In what follows, the ML-estimated total thermal conductivity of KNdMo₂O₈ is taken as 2.13 W/(m K).
In what follows, the ML-estimated average atomic volume of C₁₀H₉BrO₃S is taken as 10.93 Å³.
In what follows, the ML-estimated band gap of Ba₂MnAg₂S₂O₂ is taken as 1.42 eV.
In what follows, the ML-estimated Debye θ of Ba₀.₈₄K₀.₁₆SbO₃ is taken as 413 kelvin.